* AlPO4 (10−12) with a V (110) overlayer: ML-r²SCAN+rVV10 with HSE06 band edges Schottky barrier height for electrons 2.77 eV
* CaF2 (111) with a Cr (110) overlayer: ML-r²SCAN+rVV10 with HSE06 band edges Schottky barrier height for electrons 3.03 eV